Within ML-hybrid DFT (HSE06), SnNa15Ge8P(131) (Cmcm) (from the bulk band edges) is found to have an ionization energy of 2.8 eV.
La14GeSe15S8 (I41md) was studied in ML-r2SCAN+rVV10 (remark: without LO-TO splitting), where its top optical phonon equals 332 cm-1.
Within ML-DFT (r2SCAN), RbSbTeSe (R3m) is found to have an electronic permittivity by r2SCAN of 11.
amorphous In50Zn31Sn19 oxide was studied in ML-r2SCAN+rVV10 (remark: a learned potential made the glass), where its density equals 6.5 g/cm³.
Within ML-hybrid DFT (HSE06), a sulfur vacancy in In2TeS2 (I4_1md) (remark: further charges may be stable) is found to have a transition level above valence band (+1/0) of 0.7 eV.
Within ML-DFT (r2SCAN), ordered Mg0.5Cd0.5S (Pmn2_1) (temp. 300 K) is found to have an isotopically pure lattice thermal conductivity of 8 W/(m K).
Ho3Cr4Ga2CoS14 (P1) was studied in ML-r2SCANh, where its energy of formation equals -1.4 eV/atom.
the interface between Rh(001) and BaO-terminated cubic perovskite-structured BaTiO3(001) was studied in ML-r2SCAN+rVV10 with HSE06 band edges, where its electron barrier equals 1.5 eV.
Cu at infinite dilution in face-centered tetragonal indium metal was studied in ML-DFT (r2SCAN), where its heat of solution from its element equals 0.8 eV.
PrCuPt2(213) (I4/mmm) was studied in ML-r2SCAN+rVV10, where its work function equals 3.6 eV.
the interface between Cd(0001) and TaN(10−10) (tungsten carbide type) was studied in ML-r2SCAN+rVV10 (remark: this method failed a lab check), where its work of separation equals 1.0 J/m².
Within ML-r2SCAN+rVV10, amorphous Zr75Al18Ta7 oxide (remark: a learned potential made the glass) is found to have a density of 5.4 g/cm³.
Within ML-DFT (r2SCAN), Zr in contact with ZrO2, with 7 O/nm² at the interface (remark: a learned potential made the glass) is found to have a unrelaxed work of separation of 3.3 J/m².
Within ML-DFT (r2SCAN), a neutral zinc vacancy in ZnGe4 (P3_121) (Zn-rich limit) is found to have a defect formation energy of 1.1 eV.
2L-OBr2 was studied in ML-r2SCAN+rVV10 (remark: this method failed a lab check), where its work of separation equals 0.21 J/m².
largely disordered NiZr in contact with SiO2 was studied in ML-DFT (r2SCAN) (remark: a learned potential made the glass; this method failed a lab check), where its effective work function equals 3.6 eV.
Within ML-DFT (r2SCAN), W3La in contact with HfSiO4, with 2 O/nm² at the interface (remark: a learned potential made the glass; this method failed a lab check) is found to have an effective work function of 3.8 eV.
Be2AlSbTe2 (R-3m) was studied in ML-GW (G0W0@r2SCAN), where its estimated band gap equals 2.0 eV.
Within ML-r2SCAN with hybrid band edges, a Sr0.8Zr0.2O1.2/InGaAs2 stack (remark: a learned potential made the glass; this method failed a lab check) is found to have an electron barrier of 2.2 eV.
the ZnSeTe (Te content 31.25%)–InGaP (In content 56.25%) heterointerface, coherently strained to (001)-oriented GaAs was studied in ML-HSE06 + SOC (remark: this method failed a lab check), where its electron barrier from the first layer into the second equals -0.1 eV.
Within ML-DFT (r2SCAN), ZnRb2H4 (Pnma) is found to have a hole mass of 2.8 m_e.
diamond(111) covered by AuCu3 was studied in ML-r2SCAN with HSE06 band edges (remark: this method failed a lab check), where its electron barrier equals 4.2 eV.
Within ML-r2SCAN+rVV10, HfMoZn4 (F-43m) is found to have an energy of formation of -0.2 eV/atom.
Sn2RhHf6(11-20) (P-62m) was studied in ML-DFT (r2SCAN), where its work function equals 3.9 eV.